# ML estimates for real and hypothetical materials (not simulated directly)

| Crystal | Symmetry | System | Functional | Remark | (0/−) level relative to the valence band maximum [eV] |
|---|---|---|---|---|---|
| Ga3InN4 | Pm | interstitial N | ML-HSE06 | further charges may be stable | 2.1 |